Estimates for ideal, clean interfaces

Within estimated r2SCAN+rVV10, YB12(100) grown on BaTiF6(10-10) (remark: this method failed a lab check: work of separation) is found to have a work of separation of 0.59 J/m².

Within estimated r2SCAN+rVV10, YOF(01-12) grown on CdTe(110) is found to have a work of separation of 0.4 J/m².

Pd2Si(0001) grown on Hf3Al3C5(0001) was studied in estimated r2SCAN+rVV10, where its work of separation equals 3.17 J/m².

Within estimated r2SCAN+rVV10, In(101) grown on SiS2(100) (remark: this method failed a lab check: work of separation) is found to have a work of separation of 0.19 J/m².